Formula; Symmetry; System; Theory; Remark; Result
melt-quenched amorphous Al0.66Y0.34O1.35N0.1; -; -; ML-r2SCAN; a learned potential made the glass; estimated bandgap with tail states 3.7 eV
SnS2 (tin sulfide); I41/acd; Sn-site Ge; ML-r²SCAN+rVV10 with HSE06 band edges; further charges may be stable; acceptor level (-/0) above Ev 2.5 eV
NbNi3/GaN(0001); -; -; ML-r2SCAN; -; specific interface energy γi 1.9 J/m^2
CsDyS4; P4/nbm; N on S's site; ML-r²SCAN+rVV10 with HSE06 band edges; "further charges may be stable; 4f levels left out"; acceptor level (-/0) above Ev 0.6 eV
Pt(100)/ML BiOI junction; -; -; ML-r²SCAN+rVV10; -; ideal work of separation (unrelaxed) 1.0 J/m^2
NaGdW2O8 (sodium gadolinium tungsten oxide); C2/m; (2 0 1) slab, from the bulk band edges; ML-r2SCAN; -; VBM depth below vacuum 7.7 eV
Ni6Pt5Ge (nickel platinum germanide); Immm; (0 0 1) slab; ML-r2SCAN; -; energy of adsorption of NH3 (r²SCAN meta-GGA) -1.0 eV
orthorhombic InS(100) covered by cubic Ag2O(110); -; -; ML-r²SCAN+rVV10; this method failed a lab check; interfacial work of separation 0.9 J/m^2